BaMoO3(100) (Pm-3m) on a lead selenide (100) (Fm-3m) substrate was studied in ML-r2SCAN+rVV10 with HSE06 band edges (remark: this method failed a lab check), where its electron Schottky barrier equals -0.50 eV. Within ML-r2SCAN, Pt2HfGa (P63/mmc, hexagonal) is found to have a shear modulus of 71 GPa. Within ML-r2SCAN, Ca3YAg4 (110) (P4/mmm, tetragonal) is found to have a surface energy per unit area of 0.75 J/m². Within ML-r2SCAN, the interface between CaAl2 and germanium(001) is found to have a specific interface energy γi of 0.14 J/m².